crystal & space group & system & method & remark & defect formation energy at the valence band maximum (q = 0) [eV] \\
\hline
ScMgF5 & C2221, No. 20 & F_{i} center, in the growth environment that most promotes this defect & ML-r²SCAN with HSE06 band edges & further charges may be stable & 2.11 \\
Al2AsP & P-4m2, No. 115 & As_{i} center, in the growth environment that most promotes this defect & ML-r²SCAN+rVV10 with HSE06 band edges & further charges may be stable & 3.59 \\
Ca2TiO4 & Pnma & interstitial H, in the growth that favours it most & ML-r²SCAN with HSE06 band edges & further charges may be stable & 2.44 \\
AgCd3Al5Se11 & R32, No. 155 & Se_{i} center, in the growth environment that most promotes this defect & ML-r²SCAN with HSE06 band edges & further charges may be stable & 1.27 \\